| formula | space group | theory | refractive index |
|---|---|---|---|
| CsKS | No. 62 | ML-r2SCAN and r2SCAN+rVV10 | 1.9 |